Rough figures, taken from calculations and perturbed at random

Within approximate HSE06, O migration by the vacancy mechanism in SiC [F-43m] (3C, on Si's site, paired with a vacancy of Si, charge 0, unpaired electrons: 2) (remark: The search reached its limit of time before it had tried every likely hop, so a lower path is likelier than usual; In r2SCAN the search met a form with two or more host atoms on other elements' sites, 4.7 eV under the path's top; The r2SCAN search in 128 sites also met a path whose top is at only about 6.1 eV; If the spin changes on the way, to 0 unpaired electrons, the barrier in r2SCAN could be as low as 4.90 eV, or lower if opposite spins part; If the spin changes on the way, to 0 unpaired electrons, the barrier in HSE06 could be as low as 5.23 eV, or lower if opposite spins part; In r2SCAN, in the smaller cell, this record's own spin lies at only 5.03 eV at the highest saddle of the path with 0 unpaired electrons) is found to have a kinetic barrier to long-range diffusion (in all three dimensions) of 7.25 eV. Within approximate r2SCAN, the +1 state of interstitial Cl in α-Al2O3 is found to have a rate-limiting migration barrier (in all three dimensions) of 1.12 eV.